an ML model of a learned potential predicts that amorphous Al50Si32Sc18 oxide has a mass density of 2.80 g/cm3.
ML-r²SCAN+rVV10 gives the (110) surface of Zr4Pt7Zn5 (P-43m) a surface energy per unit area of 1.86 J/m^2.